Estimates, from a fitted model

Columns: ML-estimated atomic volume [Å³ per atom]; ML-estimated highest phonon frequency [cm⁻¹]; ML-estimated formation enthalpy per atom [eV per atom]; ML-estimated T_m [K]
Tb$_3$Al$_{13}$Ru$_4$ is 16.73, 402, -0.63, 1707
K$_6$Lu$_4$Be$_3$Ge$_5$O$_{22}$ is 13.85, 937, -2.7, 1686
MgPrF (P$\bar{6}$2m, No. 189) is 20.9, 297, -2.0, 1356
CPd$_5$P is 13.44, 623, -0.22, 1302
Ni2Sn is 13.53, 255, -0.23, 1326
MnCr$_6$P$_4$C$_3$O$_{20}$ is 12.49, 1410, -2.1, 1431
Cu$_4$H$_6$C$_6$I$_5$NO$_2$ is 18.57, 2858, -0.21, 631
Mn$_5$V$_2$Ge$_3$O$_{16}$ is 12.03, 880, -2.1, 1387
RbCaVO$_4$ is 16.51, 899, -2.8, 1558
NdGe2Mo2O (No. 123) is 16.70, 450, -1.1, 1879
LiAlAgAu is 15.40, 349, -0.37, 1155
Sr$_2$HfMoO$_6$ (P2$_1$/c, No. 14) is 13.17, 793, -3.1, 2387
K$_7$TaNd$_2$As$_4$P$_2$ is 31.4, 334, -0.8, 1229
Na$_4$Zn$_2$TeF$_{12}$ is 13.32, 575, -2.6, 819
C10BrOCl4 is 16.59, 2148, 0.03, 599
GeGaP is 21.0, 384, -0.35, 1300